These calculated values have been blurred a little, so none is exact

formula & symmetry & system & theory & migration barrier (along [1 0 1]) [eV] \\
\hline
ZrO2 & P21/c & platinum migration by the interstitial mechanism, monoclinic, charge +2 & approximate r2SCAN & 3.37 \\